Estimates for ideal, clean interfaces

Formula	Method	Remark	Interface separation energy [J m-2]
I4/mcm Cr5B3(101) on Fd-3m Ge(110)	surrogate r²SCAN+rVV10	this method failed a lab check: work of separation	3.4
barium stannate (110) deposited on lithium sulfide (110)	surrogate r²SCAN+rVV10	-	1.4
manganese aluminum (001) deposited on indium fluoride (11-20)	surrogate r²SCAN+rVV10	this method failed a lab check: work of separation	2.3
YNi2 (111) deposited on cobalt distannide (101)	surrogate r²SCAN+rVV10	-	2.8
SrTl (100) deposited on palladium (110)	surrogate r²SCAN+rVV10	-	3.5
cobalt distannide (100) deposited on gallium (111)	surrogate r²SCAN+rVV10	-	1.5
potassium telluride (111) deposited on barium fluoride (111)	surrogate r²SCAN+rVV10	-	0.2
niobium arsenide (001) deposited on YMg (100)	surrogate r²SCAN+rVV10	-	3.2
magnesium sulfide (100) deposited on lanthanum oxyorthosilicate (100)	surrogate r²SCAN+rVV10	-	1
titanium silicon carbide (0001) deposited on barium zincate (0001)	surrogate r²SCAN+rVV10	this method failed a lab check: work of separation	3
titanium silicon carbide (0001) deposited on Ba2NF (01-12)	surrogate r²SCAN+rVV10	this method failed a lab check: work of separation	0.9
P42/mnm MnO2(100) on Pnma SrCaSi(100)	surrogate r²SCAN+rVV10	-	2.2